Surrogate-model predictions

| Formula | Theory | Remark | Work per unit area to separate the interface into two free surfaces [J/m^2] |
|---|---|---|---|
| lead sulfide (110) with a SrNb4O6(001) overlayer | surrogate r2SCAN+rVV10 | this method failed a lab check: work of separation | 0.93 |
| zinc aluminate (100) with a barium orthostannate (001) overlayer | surrogate r2SCAN+rVV10 | - | 1.48 |
| P-3m1 Pr2O3(0001) on I4/mmm Bi2O2Te(101) | surrogate r2SCAN+rVV10 | - | 0.69 |
| silver gallium telluride (110) with a BaAg5(10-10) overlayer | surrogate r2SCAN+rVV10 | this method failed a lab check: work of separation | 1.41 |